Hg2AgAu3 (0 0 1) surface (space group #63) by ML-r2SCAN+rVV10 -> surface energy 0.8 J/m2
VTe2I2 (space group C2/m), (010) surface by ML-r2SCAN+D4 -> surface energy 0.2 J/m2